Surrogate-model predictions

low quartz (silica), C substituting for Si neighboring Na substituting for Si by ML-predicted HSE06 hybrid DFT → complex binding energy for (C_Si-Na_Si)′′′ formed from C_Si× + Na_Si′′′ (positive if bound) 1.12 eV
beta-Si3N4 [P63/m], Fe on Si's site next to Si on N's site by ML-HSE06 hybrid DFT → complex binding energy for Fermi level in the middle of the gap (positive if bound) 2 eV
zinc-blende SiGe, In substituting for Si neighboring H in an interstitial position, ordered alloy by ML-estimated HSE06 hybrid DFT (remark: shallow levels aren't counted) → (0/−2) level relative to the valence band maximum 0.96 eV
A-type lanthanum oxide, C substituting for La neighboring Ta substituting for La by surrogate HSE06 hybrid DFT (remark: shallow levels aren't counted) → (−4/−5) level relative to the valence band maximum 4.7 eV
alpha-gallium nitride, C in an interstitial position neighboring Cu in an interstitial position by ML-HSE06 hybrid DFT (remark: shallow levels aren't counted) → (+3/+2) level relative to the valence band maximum 0.59 eV
monoclinic ZrO2 [P21/c], interstitial Cu next to interstitial vanadium (V, which isn't a vacancy) by surrogate HSE06 hybrid DFT → complex binding energy for (Cu_i-vanadium_i)• formed from Cu_i• + vanadium_i× (positive if bound) 0.44 eV
alpha-calcium fluoride, As substituting for Ca neighboring Y substituting for Ca by estimated HSE06 hybrid DFT → complex binding energy for neutral pair from neutral constituents (positive if bound) 3.94 eV
anatase titanium dioxide [I41/amd, #141], Te substituting for O neighboring Zr substituting for Ti by estimated HSE06 hybrid DFT → complex binding energy for neutral pair from neutral constituents (positive if bound) -0.11 eV
ordered crystalline IGZO [P2/m, #10], interstitial Bi (Bi_i) diffusion, q=+5 by estimated r2SCAN meta-GGA → migration barrier 1.98 eV
corundum (alumina), Sn substituting for Al neighboring K in an interstitial position by surrogate HSE06 hybrid DFT → complex binding energy for (Sn_Al-K_i)•• formed from Sn_Al• + K_i• (positive if bound) -0.32 eV
2H-WS2 [P63/mmc], Hf on W's site next to Si on S's site by ML-predicted HSE06 hybrid DFT → complex binding energy for (Hf_W-Si_S)′ formed from Hf_W′ + Si_S× (positive if bound) 0.33 eV
wurtzite aluminum nitride [P63mc, #186], interstitial Fe (Fe_i) diffusion, q=+3 by ML-HSE06 hybrid DFT → migration barrier 2.14 eV